crystal; symmetry; case; theory; result
TbRuZn2; Cmcm; (010) surface; ML-RPBE; adsorption energy of H by RPBE -0.34 eV
C₁₉H₁₂BrN; P1̄; (1̄12) facet; ML-r2SCAN meta-GGA; adsorption energy of H2O by r2SCAN -0.52 eV